Surrogate-model predictions

trigonal CaZn2As2(0001)/tetragonal KAgO(110) junction; ML-predicted r²SCAN+rVV10; interface separation energy: 0.63 J/m²
cubic LuPd(111)/monoclinic ditellurium pentoxide (001) junction; ML-predicted r²SCAN+rVV10 (remark: this method failed a lab check: work of separation); interface separation energy: 3.22 J/m²
Fm-3m Au(100) on Pnma PdSi(101); ML-predicted r²SCAN+rVV10; interface separation energy: 2.49 J/m²
β-BeO2H2(101)/cubic cadmium telluride (111)B junction; ML-predicted r²SCAN+rVV10; interface separation energy: 0.45 J/m²
cubic YIr2(111)/tetragonal tin(101) junction; ML-predicted r²SCAN+rVV10; interface separation energy: 3.11 J/m²
δ-NbN(100)/tetragonal CuAu(110) junction; ML-predicted r²SCAN+rVV10; interface separation energy: 1.83 J/m²
cubic MgPd(110)/tetragonal Ti5Te4(100) junction; ML-predicted r²SCAN+rVV10; interface separation energy: 0.81 J/m²
Sr-terminated strontium stannate (010) with a CuAu(101) overlayer; ML-predicted r²SCAN+rVV10 (remark: this method failed a lab check: a work of adhesion's change between two substrates); work of interfacial separation per unit area: 0.84 J/m²
N-terminated molybdenum mononitride (11−20) with a calcium(001) overlayer; ML-predicted r²SCAN+rVV10 (remark: this method has passed no lab check, and failed one on pairs that react); work of interfacial separation per unit area: 2.42 J/m²
cubic cadmium selenide (110)/orthorhombic thorium diselenide (101) junction; ML-predicted r²SCAN+rVV10; interface separation energy: 0.59 J/m²
tetragonal cobalt distannide (101)/hexagonal SrAgP(10-10) junction; ML-predicted r²SCAN+rVV10 (remark: this method failed a lab check: work of separation); interface separation energy: 0.92 J/m²
AlB2-type ThNi2(10-11)/cubic strontium titanate (110) junction; ML-predicted r²SCAN+rVV10 (remark: this method failed a lab check: work of separation); interface separation energy: 1.66 J/m²
Sr(111) on V2O5(001) (shcherbinaite structure); ML-predicted r²SCAN+rVV10 (remark: this method failed a lab check: a work of adhesion's change between two substrates); work of interfacial separation per unit area: 3.15 J/m²
tetragonal Nb21S8(100)/hexagonal palladium silicide (0001) junction; ML-predicted r²SCAN+rVV10; interface separation energy: 3.05 J/m²
cubic LaRh2(110)/trigonal silica(10-10) junction; ML-predicted r²SCAN+rVV10 (remark: this method failed a lab check: work of separation); interface separation energy: 2.82 J/m²
tetragonal yttrium disilicide (001)/chalcopyrite magnesium germanium phosphide (001) junction; ML-predicted r²SCAN+rVV10 (remark: this method failed a lab check: work of separation); interface separation energy: 1.94 J/m²